Estimates from a network trained on simulations.

Task: estimate the ML-r2SCAN+U result for P2H12C14N2O5 (space group P2_1) (evaluated at temperature T = 300 K).
Answer: κL (isotopically pure) 1.25 W/mK